Estimates, from a fitted model

Table. ML-estimated bulk modulus [GPa].
EuNiSe3, 62
MnSi4, 140
Be0.8Hg0.2S, 90
ZnGeO3, 200
Tm2CuPbO5, 120
Na3Li2FeBr7, 21
Ag2Mg(CO3)2, 90
LiPrSi, 59
Re9Rh3Tb, 300
CaP6, 41
Ca2FeH6, 62
Ti3Al0.2Ga0.8, 110
Pb1.49Bi0.51Pd, 72
Ge3Ni2O12Sr4, 110
TiVFe, 180
VSn (#221), 100
Li2Te2As, 24
Na(FeP3)4 (#204), 140